ML-r2SCAN gives the Au(Zr) alloy at 650 K a grain boundary segregation free energy of -0.19 eV.

ML-r2SCAN predicts that the Pt(I) alloy at 800 K has a grain boundary segregation free energy of -0.98 eV.

ML-r2SCAN predicts that the Mo(Mn) alloy at 650 K has a grain boundary segregation free energy of -0.39 eV.

ML-r2SCAN predicts that the Al(Tl) alloy at 650 K has a grain boundary segregation free energy of -0.75 eV.

ML-r2SCAN gives the Mo(Hg) alloy at 700 K a grain boundary segregation free energy of -1.26 eV.

ML-r2SCAN gives the W(Bi) alloy at 400 K a grain boundary segregation free energy of -2.30 eV.

ML-r2SCAN gives the Cu(Se) alloy at 650 K a grain boundary segregation free energy of -0.81 eV.

ML-r2SCAN predicts that Hf solute in hcp Co at 550 K has a grain boundary segregation free energy of -0.68 eV.

ML-r2SCAN predicts that the Al(O) alloy at 650 K has a grain boundary segregation free energy of -0.31 eV.

ML-r2SCAN gives the Ta(B) alloy at 550 K a grain boundary segregation free energy of -2.64 eV.

ML-r2SCAN gives the Al(Te) alloy at 900 K a grain boundary segregation free energy of -1.07 eV.

ML-r2SCAN gives the Mo(Al) alloy at 600 K a grain boundary segregation free energy of -0.24 eV.